Surrogate-model predictions

cubic YPt₃(111) grown on cubic V₃Si(111) by estimated r2SCAN+rVV10 => work of separation 4.06 J/m²
tetragonal Nb₅Se₄(110) grown on cubic Li₂S(111) by estimated r2SCAN+rVV10 (remark: this method failed a lab check: work of separation) => work of separation 0.4 J/m²
Fm-3m HoTe(100) on P63/mmc BN(0001) by estimated r2SCAN+rVV10 (remark: this method failed a lab check: work of separation) => work of separation 0.31 J/m²
rutile-type IrO₂(100) grown on hexagonal NbB₂(101̄1) by estimated r2SCAN+rVV10 => work of separation 3.72 J/m²
orthorhombic HfSi₂(010) grown on tetragonal HfH₂(112) by estimated r2SCAN+rVV10 => work of separation 2.65 J/m²
orthorhombic SiS₂(010) grown on orthorhombic BaZnF₄(010) by estimated r2SCAN+rVV10 => work of separation 0.2 J/m²
β-DyH₂(110) grown on rhombohedral HgIn(101̄4) by estimated r2SCAN+rVV10 => work of separation 1.42 J/m²
rhombohedral Ni₃S₂(101̄1) grown on B2 YbIn(110) by estimated r2SCAN+rVV10 => work of separation 1.85 J/m²
Pm-3m LaPb3(110) on Pnma LaLuO3(100) by estimated r2SCAN+rVV10 (remark: this method failed a lab check: work of separation) => work of separation 1.11 J/m²
body-centered cubic W(110) grown on tetragonal AgAlS₂(103) by estimated r2SCAN+rVV10 (remark: this method failed a lab check: work of separation) => work of separation 2.39 J/m²
P42/mnm MnF2(110) on Fm-3m Na2Se(110) by estimated r2SCAN+rVV10 => work of separation 0.88 J/m²
orthorhombic IrSi(101) grown on cubic LiZn(110) by estimated r2SCAN+rVV10 => work of separation 2.62 J/m²
CaCu5-type YCo₅(0001) grown on rhombohedral MoS₂(0001) by estimated r2SCAN+rVV10 (remark: this method failed a lab check: work of separation) => work of separation 1.7 J/m²
tetragonal TiH₂(112) grown on tetragonal TiGa₃(101) by estimated r2SCAN+rVV10 => work of separation 2.21 J/m²
Ni(001) on MoO2(010) (tugarinovite structure) by estimated r2SCAN+rVV10 (remark: this method has passed no lab check, and failed one on pairs that react) => work of separation 2.2 J/m²
body-centered cubic Ta(110) grown on trigonal AlPO₄(0001) by estimated r2SCAN+rVV10 (remark: this method failed a lab check: work of separation) => work of separation 1.98 J/m²